Rough figures, taken from calculations and perturbed at random

approximate HSE06 gives a complex of Sn substituting for Hf and one Ca atom in place of a host Hf atom at nearest-neighbour separation in monoclinic HfO2 (P21/c) (remark: some electrons of Ca_Hf–Sn_Hf(-4) may be the host's own) a ε(-2/-4) above the valence band maximum of 5.06 eV.
approximate HSE06 gives Be substituting for Ga paired with Mg on the Ga sublattice at nearest-neighbour distance in β-Ga2O3 a transition level above valence band (-1/-2) of 2.36 eV.
approximate HSE06 gives Y substituting for Ti in anatase (TiO2) (remark: the host may rearrange around Y_Ti(+1)) a transition level above valence band (+1/0) of 0.43 eV.
approximate HSE06 predicts that a nearest-neighbor pair of Li in place of one Al atom and Hf on the Al site in wurtzite AlN (P63mc) has a transition level above valence band (+1/0) of 0.51 eV.
approximate HSE06 gives a hydrogen atom at an interstitial site beside hafnium at a lanthanum site in hexagonal La2O3 (remark: a level of Hf_La–H_i(-1) may be missing; a level of Hf_La–H_i(-2) may be missing) a -1/-2 level relative to the VBM of 5.54 eV.
approximate HSE06 gives the Mg-on-Si substitution in the first coordination shell of the Cl-on-C substitution in 4H-SiC (P63mc) (remark: at or just beyond a band edge in HSE06) a transition level above valence band (+2/+1) of 0.47 eV.
approximate HSE06 gives one Y atom in place of a host Hf atom and one P atom in place of a host Si atom side by side in HfSiO4 (I41/amd) a location of ε(0/-2) above the valence band edge of 5.77 eV.
approximate HSE06 predicts that Ga on Hf's site in Hf0.5Zr0.5O2 in hafnia's polar orthorhombic form, with Hf and Zr in alternate (001) planes has a thermodynamic charge transition level (0/-1) from the valence band of 0.74 eV.
approximate HSE06 gives a vacancy on the O sublattice paired with substitutional Cl on the O site at nearest-neighbour distance in α-Al2O3 (remark: the host may rearrange around Cl_O–v_O(-1); the host may rearrange around Cl_O–v_O(-2); a lower state of Cl_O–v_O(-2) may be missing) a location of ε(-1/-2) above the valence band edge of 7.92 eV.
approximate HSE06 gives the H_i-O_i complex in bixbyite Y2O3 a location of ε(+1/-1) above the valence band edge of 1.89 eV.
approximate HSE06 predicts that Be on B's site next to a vacancy of B in cubic BAs (F-43m) has a transition level above valence band (-1/-2) of 0.89 eV.
approximate HSE06 predicts that the nearest-neighbour pair of the Al_Si substitutional defect and substitutional N on the O site in alpha-quartz SiO2 (P3221) has a +1/0 level relative to the VBM of 1.96 eV.